Mg8InSe4 (space group I4/m) by ML-DFT (r2SCAN) -> resistivity ρ at 300 K 39.9 μΩ cm
Nb8O9N7 (space group Pmm2) by ML-DFT (r2SCAN) -> resistivity ρ at 300 K 109 μΩ cm
ThZrAl3Cu3O8 (space group Pm-3m) by ML-DFT (r2SCAN) -> resistivity ρ at 300 K 27.6 μΩ cm
HfCu15Ag2Ge2 (space group Pmmn) by ML-PBEsol + spin-orbit coupling -> resistivity ρ at 300 K 16.1 μΩ cm
Zr6RhSb2 (space group P-62m) by ML-DFT (PBEsol) -> resistivity ρ at 300 K 50 μΩ cm
Ti2Pt (space group Fddd) by ML-DFT (r2SCAN) -> resistivity ρ at 300 K 59 μΩ cm
Hf4AlC2 (space group Cmcm) by ML-DFT (r2SCAN) -> resistivity ρ at 300 K 33.1 μΩ cm
Nb2NiAl2 (space group P4/mbm) by ML-DFT (PBEsol) -> resistivity ρ at 300 K 53 μΩ cm
MgCoGa4 (space group Pmma) by ML-DFT (r2SCAN) -> resistivity ρ at 300 K 22.3 μΩ cm
Ca2La5IrSeN9 (space group P21/m) by ML-DFT (r2SCAN) -> resistivity ρ at 300 K 157 μΩ cm
In2Pd2Pb (space group P4/mbm) by ML-DFT (r2SCAN) -> resistivity ρ at 300 K 16.9 μΩ cm
TmAl2In (space group Fm-3m) by ML-DFT (r2SCAN) -> resistivity ρ at 300 K 10.8 μΩ cm
MoCo (space group Pm-3n) by ML-DFT (r2SCAN) -> resistivity ρ at 300 K 36.0 μΩ cm
TiVNi4 (space group Pmmm) by ML-DFT (r2SCAN) -> resistivity ρ at 300 K 21.7 μΩ cm
YCuGa3 (space group I4mm) by ML-DFT (PBEsol) -> resistivity ρ at 300 K 15.1 μΩ cm
Bi3ZnSe2 (space group Immm) by ML-DFT (r2SCAN) -> resistivity ρ at 300 K 55 μΩ cm
La6CoRu2 (space group P2_1/c) by ML-DFT (r2SCAN) -> resistivity ρ at 300 K 222 μΩ cm
Hf10Si6N (space group Pm) by ML-DFT (r2SCAN) -> resistivity ρ at 300 K 65 μΩ cm
MgIr8Al7 (space group P4/mmm) by ML-DFT (r2SCAN) -> resistivity ρ at 300 K 4.33 μΩ cm
FeZn3 (space group Pmmn) by ML-DFT (r2SCAN) -> resistivity ρ at 300 K 24.5 μΩ cm
Hf6ZnBi2 (space group P-62m) by ML-DFT (r2SCAN) -> resistivity ρ at 300 K 52 μΩ cm
CoPtSi3 (space group I4mm) by ML-PBEsol + spin-orbit coupling -> resistivity ρ at 300 K 21.7 μΩ cm
K8LiTe (space group P3m1) by ML-DFT (PBEsol) -> resistivity ρ at 300 K 8.5 μΩ cm
Mg7Sc8N8 (space group Amm2) by ML-DFT (PBEsol) -> resistivity ρ at 300 K 18.0 μΩ cm